Formula; Space group; System; Functional; Remark; Result
GaN(0001)/Sc₃Si₅ interface; -; -; ML-r2SCAN with HSE06 band edges; this method failed a lab check; electron barrier height 0.73 eV
interface of Zn₀.₇₅Cd₀.₂₅S₀.₈₁₂₅Se₀.₁₈₇₅ with Si₀.₇₈₁₂₅Ge₀.₂₁₈₇₅ grown on Ge₀.₉₃₇₅Sn₀.₀₆₂₅(001); -; -; ML-HSE06+SOC; this method failed a lab check; valence band offset E_v(Zn₀.₇₅Cd₀.₂₅S₀.₈₁₂₅Se₀.₁₈₇₅) − E_v(Si₀.₇₈₁₂₅Ge₀.₂₁₈₇₅) -1.26 eV
Ta₃Fe₃ZrSb₂; P3m1; -; ML-PBEsol; -; predicted band gap 0.00 eV
amorphous Ga49W28Ge23 oxide; -; -; ML-r2SCAN with HSE06's shift; "a learned potential made the glass; this method failed a lab check"; predicted Tauc band gap 4.36 eV
Tl3V(BO3)(PO4); P21/m; -; ML-r2SCAN+U; -; predicted band gap 2.72 eV
Hf3Ta3Ga2B4C3; Cmcm; -; ML-PBEsol; -; predicted band gap 0.00 eV
TaAs₂S; P-1; (001) surface plane; ML-r2SCAN+rVV10; -; surface energy γ 0.42 J m⁻²
Hf₄Cr₄GeC₄; R-3m; -; ML-r2SCAN+rVV10; -; bulk elastic modulus 173 GPa
Ca2AgPuO6; P1; -; ML-r²SCAN; -; predicted band gap 0.87 eV
Na₂CaHfSe₄; C2/c; -; ML-r²SCAN; -; effective mass of holes 0.78 mₑ
Pt₁₃Ga₃; Amm2; neutral platinum-site vacancy (V_Pt), Pt-rich regime; ML-r²SCAN; -; defect formation enthalpy ΔH_f 0.21 eV
FeGe on Ge(111); -; -; ML-r2SCAN with HSE06 band edges; this method failed a lab check; electron barrier height 0.58 eV
30Al₂O₃·57.1SiO₂·12.9Ta₂O₅ glass; -; -; ML-r²SCAN; a learned potential made the glass; predicted bandgap with tail states 3.84 eV
AlN(10-10)/ZrSi interface; -; -; ML-r²SCAN; -; specific interfacial energy 2.26 J m⁻²
YAl3O6; C2/c; neutral Al vacancy, Al-rich; ML-r²SCAN; -; defect formation enthalpy ΔH_f 11.97 eV
LiNbSiO₅; P2₁/c; (11-1) surface plane; ML-r²SCAN; -; VBM depth below vacuum 7.06 eV